Rough figures, taken from calculations and perturbed at random

We ran approximate HSE06 on the Y$_{\mathrm{Hf}}$–Y$_{\mathrm{Hf}}$ pair in monoclinic hafnium dioxide and found that its transition level ε(-/0) measured from the VBM is 0.59 eV.
We ran approximate r²SCAN on arsenic hopping between interstitial positions in rutile germanium oxide (q = +5) and found that its migration energy (E$_m$) parallel to [1 0 0] is 1.56 eV.
We ran approximate HSE06 on the Ge$_{\mathrm{Zr}}$–Mg$_{\mathrm{Zr}}$ pair in monoclinic zirconium oxide and found that its E$_b$ (positive means attraction) for Fermi level at the conduction band minimum is -0.35 eV.
When the B$_{\mathrm{Ge}}$–V$_{\mathrm{Ge}}$ pair in diamond-cubic germanium is calculated with approximate HSE06, the transition level ε(2-/-) measured from the VBM is 0.6 eV.
When the Ca$_{\mathrm{Al}}$–Y$_{\mathrm{Al}}$ pair in alpha-aluminium oxide in R$\bar{3}$c, rhombohedral is calculated with approximate HSE06, the E$_b$ (positive means attraction) for Ca$_{\mathrm{Al}}^{+}$ + Y$_{\mathrm{Al}}^{+}$ -> (Ca$_{\mathrm{Al}}$–Y$_{\mathrm{Al}}$)$^{2+}$ is 0.01 eV.
We ran approximate HSE06 on the In$_{\mathrm{Si}}$–Zn$_{\mathrm{Si}}$ pair in diamond cubic elemental silicon in Fd$\bar{3}$m, cubic and found that its E$_b$ (positive means attraction) for In$_{\mathrm{Si}}^{-}$ + Zn$_{\mathrm{Si}}^{0}$ -> (In$_{\mathrm{Si}}$–Zn$_{\mathrm{Si}}$)$^{-}$ is 0.7 eV.
When the Si$_{\mathrm{Sb}}$–V$_{\mathrm{Ga}}$ pair in zinc blende gallium(III) antimonide is calculated with approximate HSE06 (remark: Si_Sb–v_Ga can rearrange into a lower defect), the E$_b$ (positive means attraction) for Si$_{\mathrm{Sb}}^{-}$ + V$_{\mathrm{Ga}}^{2-}$ -> (Si$_{\mathrm{Sb}}$–V$_{\mathrm{Ga}}$)$^{3-}$ is -0.45 eV.
We ran approximate HSE06 on the Ta$_{\mathrm{Hf}}$–Y$_{\mathrm{Hf}}$ pair in ordered Hf$_{0.5}$Zr$_{0.5}$O$_2$ in Pc, monoclinic (ordered alloy structure) (remark: some electrons of Ta_Hf–Y_Hf(-4) may be the host's own; some electrons of Ta_Hf(-3) may be the host's own) and found that its E$_b$ (positive means attraction) for Ta$_{\mathrm{Hf}}^{3-}$ + Y$_{\mathrm{Hf}}^{-}$ -> (Ta$_{\mathrm{Hf}}$–Y$_{\mathrm{Hf}}$)$^{4-}$ is -0.34 eV.
When diffusion of niobium-site silicon via niobium vacancies in bcc columbium is calculated with approximate r²SCAN, the ΔE$_m$ for 3D migration is 1.26 eV.
When the N$_{\mathrm{O}}$–V$_{\mathrm{Mg}}$ pair in B1 magnesium monoxide is calculated with approximate HSE06 (remark: N_O–v_Mg can rearrange into a lower defect), the transition level ε(3-/2-) measured from the VBM is 4.36 eV.
When Cu migration by the vacancy mechanism in ZnS in F-43m (zinc-blende, on Zn's site, paired with a vacancy of Zn, charge -3) is calculated with approximate r²SCAN (remark: The guest and the vacancy have formal charges of one sign, so they may repel, and be kept together only by the definition), the ΔE$_m$ for 3D migration is 0.46 eV.
When zirconium hopping between interstitial positions in orthorhombic disilicon dinitride oxide (q = +2, unpaired electrons: 2) is calculated with approximate HSE06, the migration energy (E$_m$) parallel to [0 0 1] is 0.84 eV.